At the ML-r2SCAN with hybrid band edges level, amorphous P0.8Hf0.2O2.4 on 4H-SiC (remark: a learned potential made the glass; this method failed a lab check) shows an electron injection barrier of 4.10 eV.
At the ML-r2SCAN with hybrid band edges level, amorphous Er0.6Zn0.4O1.3 on monolayer WS2 (remark: a learned potential made the glass; this method failed a lab check; 4f levels left out) shows an electron injection barrier of 1.96 eV.